Predictions of a model fitted to DFT for known or invented materials (not first-principles results):

PtPd6Ti2 (C2/m) by ML-r²SCAN => interband imaginary permittivity ε″ at 3 eV 22.3
ZnAg2La6 (P-3m1) by ML-r²SCAN => interband imaginary permittivity ε″ at 3 eV 7.55